Machine-learning estimates, not calculations

formula	theory	remark	work of separation [J/m²]
Pm-3m YPd3(100) on Pm-3m TbMg(100)	surrogate r2SCAN+rVV10	-	3.6
interface between Al<sub>3</sub>Sc(111) and iridium monosilicide (011) (MnP type)	surrogate r2SCAN+rVV10	this method has passed no lab check, and failed one on pairs that react	3.1
copper dialuminide (101)/palladium(111) interface	surrogate r2SCAN+rVV10	-	4.3
LaPt<sub>2</sub>(110)/bismuth triiodide (01-12) interface	surrogate r2SCAN+rVV10	this method failed a lab check: work of separation	1.8
YbIn(110)/LaZn(110) interface	surrogate r2SCAN+rVV10	-	2
interface between copper(111) and germanium dioxide (101) (rutile structure)	surrogate r2SCAN+rVV10	this method failed a lab check: a work of adhesion's change between two substrates	1.6
HfIr<sub>3</sub>(110)/boron phosphide (110) interface	surrogate r2SCAN+rVV10	this method failed a lab check: work of separation	4
cuprous oxide (110)/lutetium stannate (110) interface	surrogate r2SCAN+rVV10	-	1.3
Pnma SrTa2O6(001) on F-43m AgI(110)	surrogate r2SCAN+rVV10	-	0.3
hafnium digermanide (010)/antimony(0001) interface	surrogate r2SCAN+rVV10	-	1.1
Pd<sub>3</sub>Sn(111)/yttrium oxyfluoride (0001) interface	surrogate r2SCAN+rVV10	this method failed a lab check: work of separation	0.4
nickel(111)/RbTmS<sub>2</sub>(10-11) interface	surrogate r2SCAN+rVV10	this method failed a lab check: work of separation	1.2
iridium(100)/magnesium germanium arsenide (110) interface	surrogate r2SCAN+rVV10	this method failed a lab check: work of separation	3.8
I4/mcm Cr5B3(001) on Fm-3m PtIn2(111)	surrogate r2SCAN+rVV10	-	3.1
indium(001)/bismuth(01-12) interface	surrogate r2SCAN+rVV10	-	0.8
ZrW<sub>2</sub>(110)/BaAu<sub>2</sub>P<sub>4</sub>(001) interface	surrogate r2SCAN+rVV10	this method failed a lab check: work of separation	3.9
NbRuSb(110)/iridium trifluoride (10-14) interface	surrogate r2SCAN+rVV10	-	3.2
rhodium(110)/palladium(100) interface	surrogate r2SCAN+rVV10	-	3.8
R-3m Ti8C5(01-12) on P-4m2 InGaAs2(001) [zincblende (100)]	surrogate r2SCAN+rVV10	this method failed a lab check: work of separation	2.3
cubic cadmium sulfide (110)/barium magnesium tungstate (111) interface	surrogate r2SCAN+rVV10	-	0.9
BaNb<sub>7</sub>O<sub>9</sub>(001)/pentamolybdenum trisilicide (100) interface	surrogate r2SCAN+rVV10	-	2.1
C2/m CoGe(110) on Fm-3m PaN(100)	surrogate r2SCAN+rVV10	-	3.1
V<sub>3</sub>Sn(110)/gold(110) interface	surrogate r2SCAN+rVV10	-	4.5
triclinic HZO(001) [baddeleyite (001)]/zinc thioaluminate (100) interface	surrogate r2SCAN+rVV10	-	1.3
chromium tetraboride (101)/Pd<sub>3</sub>Sn(100) interface	surrogate r2SCAN+rVV10	-	3.6
sodium telluride (110)/barium iodide (100) interface	surrogate r2SCAN+rVV10	-	0.3
Pnma CoB(110) on P63/mmc Zr2InN(0001)	surrogate r2SCAN+rVV10	-	5.4
F-43m ScPdSb(100) on F-43m ZnTe(100)	surrogate r2SCAN+rVV10	-	1.3
Ru<sub>5</sub>Si<sub>3</sub>(100)/barium bromide (001) interface	surrogate r2SCAN+rVV10	this method failed a lab check: work of separation	0.8
interface between beryllium(0001) and molybdenum disilicide (001) (molybdenum disilicide type)	surrogate r2SCAN+rVV10	this method has passed no lab check, and failed one on pairs that react	2.4
neodymium oxychloride (001)/BaMg<sub>2</sub>Sb<sub>2</sub>(0001) interface	surrogate r2SCAN+rVV10	-	0.4
strontium hafnate (101)/Sr<sub>3</sub>Sn<sub>2</sub>O<sub>7</sub>(100) interface	surrogate r2SCAN+rVV10	-	2.8